Estimates for ideal, clean interfaces

Fd-3m LaRu2(100) on Pm-3m CsPbBr3(100) was studied in estimated r2SCAN+rVV10 (remark: this method failed a lab check: work of separation), where its work of separation per unit area equals 1.31 J/m².
Within estimated r2SCAN+rVV10, hexagonal Zr(10-11)/orthorhombic FeSe2(001) (remark: this method failed a lab check: work of separation) is found to have a work of separation per unit area of 3.5 J/m².
Within estimated r2SCAN+rVV10, face-centered cubic Ni(100)/orthorhombic Ag2SO4(111) (remark: this method failed a lab check: work of separation) is found to have a work of separation per unit area of 1.51 J/m².
Within estimated r2SCAN+rVV10, cubic ScAl3(110)/spinel ZnCr2O4(110) (remark: this method failed a lab check: work of separation) is found to have a work of separation per unit area of 2.77 J/m².
Within estimated r2SCAN+rVV10, Fm-3m AcH2(111) on Pm-3m Ti3AlC(100) is found to have a work of separation per unit area of 1.76 J/m².
Within estimated r2SCAN+rVV10, Fm-3m Ca(110) on Fm-3m La(111) is found to have a work of separation per unit area of 1.2 J/m².
Within estimated r2SCAN+rVV10, tetragonal TiAl3(001)/cubic V3Ge(110) is found to have a work of separation per unit area of 4.26 J/m².
Within estimated r2SCAN+rVV10, hexagonal YGa2(11-20)/cubic K2SnCl6(111) (remark: this method failed a lab check: work of separation) is found to have a work of separation per unit area of 1.06 J/m².
cubic PbTe(100)/orthorhombic BaGeO3(001) was studied in estimated r2SCAN+rVV10, where its work of separation per unit area equals 0.59 J/m².
trigonal Sc2C(0001)/trigonal NiTe2(0001) was studied in estimated r2SCAN+rVV10, where its work of separation per unit area equals 2.43 J/m².
Within estimated r2SCAN+rVV10, hexagonal Mg(0001)/cubic LaSb(100) is found to have a work of separation per unit area of 0.9 J/m².
Within estimated r2SCAN+rVV10, Cmcm YGe3(010) on I-4 Cu2ZnSnS4(001) (remark: this method failed a lab check: work of separation) is found to have a work of separation per unit area of 2.67 J/m².
Fm-3m LiCl(100) on Pnma Sr3GeO(010) was studied in estimated r2SCAN+rVV10, where its work of separation per unit area equals 0.69 J/m².
Within estimated r2SCAN+rVV10, β-W(110)/cubic NiMnSb(110) is found to have a work of separation per unit area of 3.77 J/m².
Within estimated r2SCAN+rVV10, Pm-3n V3Sb(111) on I41/a HfGeO4(112) (remark: this method failed a lab check: work of separation) is found to have a work of separation per unit area of 2.98 J/m².
defect chalcopyrite ZnIn2Se4(001)/tetragonal BaMoO4(001) was studied in estimated r2SCAN+rVV10, where its work of separation per unit area equals 0.63 J/m².
monoclinic Co2Al9(101)/fcc Pt(100) was studied in estimated r2SCAN+rVV10, where its work of separation per unit area equals 5.2 J/m².
Within estimated r2SCAN+rVV10, Cmcm V2B3(010) on Fd-3m LuIr2(110) is found to have a work of separation per unit area of 5.04 J/m².
monoclinic Ni3Sn4(100)/hexagonal TlInS2(0001) was studied in estimated r2SCAN+rVV10 (remark: this method failed a lab check: work of separation), where its work of separation per unit area equals 0.95 J/m².
P6/mmm LaCu2(0001) on Fm-3m Pt(111) was studied in estimated r2SCAN+rVV10, where its work of separation per unit area equals 4.04 J/m².
Within estimated r2SCAN+rVV10, CrB-type TaB(010)/orthorhombic MoP2(010) is found to have a work of separation per unit area of 3.86 J/m².
cubic YPd3(111)/cuprite Cu2O(111) was studied in estimated r2SCAN+rVV10 (remark: this method failed a lab check: work of separation), where its work of separation per unit area equals 2.76 J/m².
tetragonal Cu2ZnGeS4(001)/tetragonal SnO2(110) was studied in estimated r2SCAN+rVV10, where its work of separation per unit area equals 0.63 J/m².
Fd-3m HfMo2(110) on Pm-3m Sr3SnO(100) was studied in estimated r2SCAN+rVV10, where its work of separation per unit area equals 2.14 J/m².